ML-r2SCAN+U predicts that Li3Y2BO6 (R3) has a predicted bandgap energy of 5.05 eV. ML-DFT-r2SCAN predicts that Al3Sn (Fm-3m) has a predicted bandgap energy of 0.00 eV. ML-DFT-r2SCAN gives Mn4AlSnGe (I4/mmm) a predicted bandgap energy of 0.00 eV. ML-r2SCAN+rVV10 gives CsHo2ThSb2Te2 (R-3m) (remark: 4f levels left out) a predicted bandgap energy of 0.00 eV. ML-DFT-r2SCAN gives Ba3Ga2Ge3 (Cmcm) a predicted bandgap energy of 0.00 eV. ML-DFT-r2SCAN gives CaAg4Al2 (I4/mmm) a predicted bandgap energy of 0.00 eV. ML-DFT-r2SCAN predicts that Ta3TiNb2AlAg7 (Cm) has a predicted bandgap energy of 0.00 eV. ML-DFT-r2SCAN predicts that TiTaWRu (Cmcm) has a predicted bandgap energy of 0.00 eV.